R3m MoS2(0001) on P63/mmc Ru(10-11), fit 4
functional: ML-r²SCAN+rVV10
remark: this method failed a lab check
separation work: 1.83 J/m²

Si₀.₂₇As₀.₃₁Se₀.₄₂ glass
functional: an ML model of a learned potential
density: 3.51 g cm⁻³

Cs₄Au₂BiSb [Amm2]
functional: ML-r²SCAN+rVV10
effective mass (holes): 1.70 m_0

non-crystalline Ni₀.₆₁W₀.₁₉Si₀.₀₈B₀.₁₂
functional: ML-r²SCAN
remark: a learned potential made the glass
formation energy per atom (E_form): -0.06 eV/atom

face-centered tetragonal indium metal, dilute-limit S incorporation
functional: ML-r²SCAN
solution energy E_sol (elemental solute reference): 0.11 eV

Cu2ZnGeSe4 [I-42m], Li on Zn's site, in the growth that favours it most
functional: ML-r²SCAN with HSE06 band edges
remark: further charges may be stable
energy of defect formation with the Fermi level at the gap centre: 0.16 eV

Sr21Te31IrPb7 [Pc]
functional: ML-r²SCAN
ε(0): 22.3

Sr₂VN₃ [Cmcm]
functional: ML-r²SCAN
effective mass (holes): 1.00 m_0

SrCaNd2ZnW2O12 [C2]
functional: ML-r²SCAN
ε_∞: 4.47

Rb4US5 [I4/m]
functional: ML-HSE
estimated energy gap: 1.97 eV

bismuth oxybromide monolayer supported on PtTe
functional: ML-r²SCAN+rVV10 with HSE06 band edges
remark: this method failed a lab check
n-type barrier height: -0.04 eV

Gd₃HgC [Pm3̄m]
functional: ML-GGA-PBEsol
ρ(300 K): 101 uOhm cm

As₀.₂₇P₀.₁₈Se₀.₅₅ glass
functional: ML-r²SCAN
remark: a learned potential made the glass
ε(0): 11.4

Ra₂Sn₃S₈ [C2/m], Zn atom occupying a Sn lattice site (Zn_Sn)
functional: ML-HSE
remark: further charges may be stable
(0/-) level relative to the valence band maximum: 0.99 eV

Cs₂ZnO₂ [Ima2]
functional: ML-r²SCAN
r2SCAN-calculated ε_inf: 3.48

BiCoSeO₆ [P3̄1c]
functional: ML-r²SCAN+U
bulk modulus K: 169 GPa

URh₃Cr(100) surface [I4mm]
functional: an ML model of the study of adsorption in HSE06 (starting from r²SCAN's structures)
hybrid-DFT (HSE06) adsorption energy for *H: -0.82 eV

RbScTe₄ [P4/nbm], Te self-interstitial (Teᵢ), under the most favorable growth conditions for the defect
functional: ML-r²SCAN with HSE06 band edges
remark: further charges may be stable
energy of defect formation with the Fermi level at the gap centre: 1.43 eV

Cu₂PtSi [P2/c]
functional: ML-r²SCAN
bulk modulus K: 180 GPa

Hf₂Ga₃/F-terminated diamond (100) stack
functional: ML-r²SCAN
interfacial energy: -2.20 J/m²

NbO(AsO₄) [P4/nmm], Nb/As site exchange, charge: 0
functional: ML-r²SCAN
antisite pair formation energy (nearby sites): 1.86 eV

ScTa₂Al₄ [I4/mmm]
functional: ML-r²SCAN
ρ(300 K): 20.7 uOhm cm

Sr₂Y₂Be₃Ga₄As₁₈Ru₃ [P4̄m2]
functional: ML-HSE
estimated energy gap: 0.23 eV

strontium chloride (111) [Fm3̄m]/terbium oxytelluride (101) [I4/mmm] junction
functional: ML-r²SCAN+rVV10
remark: this method failed a lab check
separation work: 0.53 J/m²